Estimated by a model fitted to DFT

estimated HSE06 gives a nearest-neighbor pair of an yttrium atom occupying a zirconium site and lutetium substituting for zirconium in monoclinic ZrO2 a defect-pair binding energy for Lu_Zr(0) + Y_Zr(0) → Lu_Zr–Y_Zr(0) of 1.03 eV.